DyCu3S3 (space group R-3), (01-12) surface by ML-DFT-r2SCAN (remark: 4f levels left out) => IP 4.70 eV